Surrogate-model predictions

| crystal | symmetry | case | theory | result |
|---|---|---|---|---|
| CdTe | - | -2 state of Ca_Cd–V_Cd pair, zinc-blende | ML-predicted r2SCAN | diffusion barrier 1.3 eV |
| GeO2 | P3121 | Mn on interstitial sites, q = +3, α-quartz | ML-r2SCAN | migration enthalpy 0.36 eV |
| GaSb | - | Zr on interstitial sites [+2], zinc-blende | ML-r2SCAN | activation energy for migration 1.58 eV |
| ZrO2 | P21/c | Ru interstitial in charge state +2, monoclinic | ML-estimated r2SCAN | diffusion barrier 3.43 eV |